film of Pmn2_1 Ag3PSe4(110) on I4_1/a SrWO4(101) | ML-r²SCAN+rVV10 (remark: this method failed a lab check) | work of separation 0.4 J/m²
Lu2RaS4 (Pnma), (100) slab | ML-r²SCAN | ionization potential 4.2 eV
Cu3Au(111) on Ta-ended Ta2B(001) (CuAl2 structure) | ML-r²SCAN+rVV10 (remark: this method failed a lab check) | work of separation 4.1 J/m²
PtMg2Ag (Fm-3m), (111) surface | ML-r²SCAN | surface energy 1.2 J/m²